# Machine-learning estimates for known or invented materials

Compound; Method; Remark; Work of separation [J/m2]
P63/mmc Mg(0001) on P63/m Si3N4(10-10), fit 2; ML-r2SCAN+rVV10; this method failed a lab check; 2.3
Pm-3m MgAu(110) on Fd-3m PrMg2(111); ML-r2SCAN+rVV10; this method failed a lab check; 2.0
tetragonal Sn(100)/cubic NbC(100) interface; ML-r2SCAN+rVV10; this method failed a lab check; 1.1
orthorhombic BaBr₂(100)/α-AlAsO₄(101̄2) interface, fit 2; ML-r2SCAN+rVV10; this method failed a lab check; 1.2
Td-WTe₂(001)/cubic ZrIr₃(100) interface; ML-r2SCAN+rVV10; this method failed a lab check; 1.8
fcc Pd(110)/tetragonal ThOS(001) interface, fit 2; ML-r2SCAN+rVV10; this method failed a lab check; 2.0
cubic KMgF₃(100)/orthorhombic CsPbBr₃(010) interface; ML-r2SCAN+rVV10; this method failed a lab check; 0.5
tetragonal MnIr(112)/tetragonal BaTiO₃(110) interface; ML-r2SCAN+rVV10; this method failed a lab check; 1.8
rhombohedral CdCl₂(0001)/α-SrTa₂O₆(101) interface; ML-r2SCAN+rVV10; this method failed a lab check; 0.3
TiSi2-type RuAl₂(101)/NiAs-type RhTe(101̄0) interface; ML-r2SCAN+rVV10; this method failed a lab check; 2.0
hexagonal SrP(101̄0)/cubic Si(110) interface, fit 2; ML-r2SCAN+rVV10; this method failed a lab check; 1.8
tetragonal CuGaS₂(101)/rutile RuO₂(100) interface; ML-r2SCAN+rVV10; this method failed a lab check; 1.0
cubic HfB₁₂(110)/columbite CaNb₂O₆(100) interface; ML-r2SCAN+rVV10; this method failed a lab check; 1.7
tetragonal La₂O₂Te(101)/monoclinic HfSe₃(001) interface; ML-r2SCAN+rVV10; this method failed a lab check; 0.5
Fm-3m Pt(110) on I-42d AgInTe2(001); ML-r2SCAN+rVV10; this method failed a lab check; 2.6
I4/mmm Bi2O2Te(103) on F-43m InAs(100); ML-r2SCAN+rVV10; this method failed a lab check; 0.8
cubic Mg₃NF₃(100)/cubic SrSe(100) interface; ML-r2SCAN+rVV10; this method failed a lab check; 0.6
monoclinic Ga₂O₃(100)/orthorhombic LaAsTe(001) interface; ML-r2SCAN+rVV10; this method failed a lab check; 0.8
bcc Na(110)/antifluorite Li₂O(111) interface; ML-r2SCAN+rVV10; this method failed a lab check; 0.2
Pm-3n Nb3Te(110) on Immm Nb3B4(001); ML-r2SCAN+rVV10; this method failed a lab check; 5.0
orthorhombic TiSi(110)/orthorhombic MoP₂(111) interface; ML-r2SCAN+rVV10; this method failed a lab check; 2.6
cubic KZnF₃(100)/tetragonal SrS₂(112) interface, fit 3; ML-r2SCAN+rVV10; this method failed a lab check; 1.1
rhombohedral NaBiO₃(0001)/cubic SrTiO₃(110) interface; ML-r2SCAN+rVV10; this method failed a lab check; 0.5
P212121 Rb2S5(001) on Pnma As2Se3(101), fit 2; ML-r2SCAN+rVV10; this method failed a lab check; 0.3
rhombohedral Al₂O₃(011̄2)/orthorhombic Sb₂S₃(100) interface; ML-r2SCAN+rVV10; this method failed a lab check; 0.4
hexagonal TaSi₂(101̄0)/chalcopyrite AgAlTe₂(110) interface; ML-r2SCAN+rVV10; this method failed a lab check; 1.5
trigonal SiTe₂(0001)/cubic ZrS(100) interface; ML-r2SCAN+rVV10; this method failed a lab check; 1.2
I4/m XeIF7(110) on Fm-3m HoN(100); ML-r2SCAN+rVV10; this method failed a lab check; 1.6
bcc Li(100)/trirutile ZnSb₂O₆(100) interface; ML-r2SCAN+rVV10; this method failed a lab check; 4.0
hexagonal CrSb(0001)/rhombohedral RbDyO₂(101̄4) interface; ML-r2SCAN+rVV10; this method failed a lab check; 1.2
cubic SrCl₂(111)/monoclinic Te₂O₅(101̄) interface; ML-r2SCAN+rVV10; this method failed a lab check; 0.5
cubic CdSe(100)/tetragonal YB₄(100) interface; ML-r2SCAN+rVV10; this method failed a lab check; 2.0